Compound	Space group	System	Functional	Remark	Result
barium zinc pyrovanadate	P4/m, tetragonal	nickel-for-barium substitution	an ML model of the study of a defect (r²SCAN, against HSE06's band edges)	further charges may be stable	ΔE_f of the defect at midgap under optimal growth conditions for its formation 2.04 eV
lithium orthotantalate	C2/c, monoclinic	nitrogen-for-oxygen substitution, in the growth that favours it most	ML-r²SCAN with HSE06 band edges	further charges may be stable	E_form (E_F at midgap) 1.31 eV
MgCdTe₂	Cm, monoclinic	fluorine-for-tellurium substitution, in the growth that favours it most	ML-r²SCAN+rVV10 with HSE06 band edges	further charges may be stable	E_form (E_F at midgap) 1.70 eV
lead(II) chloride	Pnma, orthorhombic	palladium in an interstitial position	an ML model of the study of a defect (r²SCAN+rVV10, against HSE06's band edges)	further charges may be stable	ΔE_f of the defect at midgap under optimal growth conditions for its formation 1.51 eV
CdZnTe₂	I4̄2d, tetragonal	arsenic-for-tellurium substitution	an ML model of the study of a defect (r²SCAN+rVV10, against HSE06's band edges, with one trapped carrier's self-interaction removed)	further charges may be stable	ΔE_f of the defect at midgap under optimal growth conditions for its formation 0.24 eV
aluminium arsenate	P2/c, monoclinic	manganese-for-aluminum substitution	an ML model of the study of a defect (r²SCAN+rVV10, against HSE06's band edges, with one trapped carrier's self-interaction removed)	further charges may be stable	ΔE_f of the defect at midgap under optimal growth conditions for its formation 0.60 eV
BeCd₇Te₇Se	P1̄, triclinic	hydrogen in an interstitial position	an ML model of the study of a defect (r²SCAN+rVV10, against HSE06's band edges)	further charges may be stable	ΔE_f of the defect at midgap under optimal growth conditions for its formation 1.82 eV
Ta₆O₁₃(TeO₃)₂	P6₃/m, hexagonal	hydrogen in an interstitial position, in the growth that favours it most	ML-r²SCAN+rVV10 with HSE06 band edges	further charges may be stable	E_form (E_F at midgap) 0.12 eV
GeSe₄	P4̄, tetragonal	selenium on the germanium site, in the growth that favours it most	ML-r²SCAN+rVV10 with HSE06 band edges	further charges may be stable	E_form (E_F at midgap) 0.98 eV
Bi₃NbO₇	C222₁, orthorhombic	sodium in an interstitial position	an ML model of the study of a defect (r²SCAN, against HSE06's band edges)	further charges may be stable	ΔE_f of the defect at midgap under optimal growth conditions for its formation 1.31 eV
AgHg₂BS₄	Pmn2₁, orthorhombic	samarium-for-mercury substitution, in the growth that favours it most	ML-r²SCAN with HSE06 band edges	further charges may be stable	E_form (E_F at midgap) 0.75 eV
WS2	P63/mmc	Rh on S's site	an ML model of the study of a defect (r²SCAN+rVV10, against HSE06's band edges)	further charges may be stable	ΔE_f of the defect at midgap under optimal growth conditions for its formation 2.29 eV
garnet-type calcium scandium germanate	-	lithium in an interstitial position, in the growth that favours it most	ML-r²SCAN with HSE06 band edges	further charges may be stable	E_form (E_F at midgap) 0.50 eV
Sr₂Ag₂AsP	P6̄m2, hexagonal	phosphorus vacancy, in the growth that favours it most	ML-r²SCAN+rVV10 with HSE06 band edges	further charges may be stable	E_form (E_F at midgap) 1.87 eV
Sc₂GeSe₅	Imm2, orthorhombic	scandium vacancy, in the growth that favours it most	ML-r²SCAN+rVV10 with HSE06 band edges	further charges may be stable	E_form (E_F at midgap) 1.47 eV
silicon dioxide	C2/c, monoclinic	zinc in an interstitial position	an ML model of the study of a defect (r²SCAN, against HSE06's band edges)	further charges may be stable	ΔE_f of the defect at midgap under optimal growth conditions for its formation 2.75 eV